Estimates, from a fitted model

compound | ML-estimated fundamental gap [eV]
BaSiP2 1.85
Ca0.02F2Pb0.98 5.74
GdI13 (space group Fm-3c) 1.51
FeH5C2S0.5Se0.5N2O3 2.67
RhFe0.8B0.2O3 1.34
Cu0.45Tl0.5In0.9Ga0.1Te2 (space group I-42d) 0.84
Cu1.74Ag0.26ZnSnSe4 1.00
ZnBHO3 3.75
Ca0.96Mn0.04H2Si2O4 5.12
Mg2Ni3NCl7 2.71
Cu2AsO4F 2.82
CsTmCa0.05Zn0.95Te3 1.74
Mg0.24Zn2.76P2 1.41
Gd2SeI2O11 4.36
Lu0.22Nd0.78VO4 3.56
Nd4Fe(SbS5)2 0.94
Cd0.11Mg0.89S (space group P6_3mc, #186) 4.39
Eu3GaFeS7 1.39
Ba3Y2(TaS4)4 (space group Pbcn, #60) 1.63
Ag0.9H0.1Cd4B3O9 3.18
Y3ErS6 2.34
EuGe2Cl6 3.08
FeCoMo3O8 1.08
K2CoBr4 3.33
ZnWN1.8Br0.2 1.68
Ba2InLaS5 3.00
TlCS2 2.63
AgErS2 2.50
CaHf2S6 1.82
MoOSe (space group P-1, #2) 1.38
Nb2S5 0.94
Rb3Sm0.96Nd0.04Cl6 6.10